non-crystalline Hf0.59Zn0.27Ta0.14O1.8 by ML-r2SCAN+rVV10 (remark: a learned potential made the glass) => Young's modulus 129 GPa
Ir2Au3 (P2/m), (101) surface by ML-RPBE => adsorption energy of H by RPBE -0.2 eV
C7H6NNaO3S2 (P212121), (010) surface, from the bulk band edges by ML-HSE => ionization potential 6.0 eV
Ge7Pt9 (I4/mmm), (100) surface by ML-r²SCAN => surface energy 0.9 J/m²
Pbcn CaB2O4(001) on P-4m2 AlInAs2(001) [zincblende (100)] by ML-r2SCAN+rVV10 with HSE06 band edges => valence offset (film less substrate) -3.6 eV
YSiS2 (P212121), (120) surface, from the bulk band edges by ML-r²SCAN => ionization potential 4.8 eV
GaAs/In0.4375Al0.1875Ga0.375As0.375P0.625 heterojunction, (001) orientation, at the in-plane lattice constant of InP by ML-HSE06 + SOC (remark: this method failed a lab check) => electron barrier from the first layer into the second 0.3 eV
CuBiSb2 (P-3m1), (10-10) surface by ML-r2SCAN+rVV10 => work function 4.3 eV
amorphous Al58Ta42 oxide by ML-r²SCAN (remark: a learned potential made the glass) => static dielectric constant 12
CdZnP4 (P41) by ML-r2SCAN+rVV10 => hole mass 0.8 m_e
Co5Cu3Ni2Mo4Au4 (R32) by ML-r²SCAN => shear modulus 62 GPa
Na2Pb3ThS6 (C2/m), (100) surface by ML-r²SCAN => surface energy 0.3 J/m²